Output of a DFT surrogate for known or invented materials.

double-layer Ta2NiSe6 | ML-r2SCAN+rVV10 (remark: this method failed a lab check) | separation work 0.336 J m⁻²